Approximate values: calculated results with some random noise added.

For a Sn_Hf-F_O pair in m-hafnium(IV) oxide, the approximate hybrid DFT (HSE06) binding energy Eb for (F_O–Sn_Hf)^{-1} from F_O^{+1} + Sn_Hf^{-2} (positive = bound) is about 0.79 eV.
Based on approximate hybrid DFT (HSE06), the binding energy Eb for p-type limit, EF = Ev (positive = bound) for a Li_i-Na_Zn pair in B4 zinc monoxide (remark: a level of Na_Zn may be missing) is estimated at about 0.79 eV.
Next is a V_S-O_S pair in 2H-moly disulfide (P63/mmc), where approximate hybrid DFT (HSE06) puts the binding energy Eb for (O_S–V_S)^{0} from O_S^{0} + V_S^{0} (positive = bound) at -0.19 eV.
Approximate DFT (r2SCAN) binding energy Eb for (V_O–V_Ti)^{-2} from V_O^{+2} + V_Ti^{-4} (positive = bound) for a V_Ti-V_O pair in rutile (titanium(IV) oxide) (remark: sensitive to the host's soft mode): 0.8 eV.
The predicted binding energy Eb for n-type limit, EF = Ec (positive = bound) for a Se_S-P_S pair in 2H-moly disulfide (P63/mmc) (remark: P_S–Se_S(-1) has its parts in two layers), using approximate hybrid DFT (HSE06), is about 0.32 eV.
Entry for a Si_B-Si_B pair in hexagonal boron nitride: approximate hybrid DFT (HSE06) binding energy Eb for (Si_B–Si_B)^{0} from Si_B^{0} + Si_B^{0} (positive = bound) = 0.82 eV.
If approximate hybrid DFT (HSE06) is used for a H_i-V_O pair in magnesium monoxide (Fm-3m) (remark: the atom fills the vacancy), the resulting binding energy Eb for n-type limit, EF = Ec (positive = bound) is 0.75 eV.
Approximate hybrid DFT (HSE06) binding energy Eb for EF = Ev + Eg/2 (positive = bound) for interstitial H next to interstitial H in 2H-WS2 (P63/mmc): about 1.9 eV.
With the approximate PBE0 functional, the binding energy Eb for (Mg_Zr–Si_Zr)^{-3} from Mg_Zr^{-2} + Si_Zr^{-1} (positive = bound) for a Si_Zr-Mg_Zr pair in baddeleyite (zirconium(IV) oxide) (remark: some electrons of Mg_Zr–Si_Zr(-3) may be the host's own) works out to 0.05 eV.
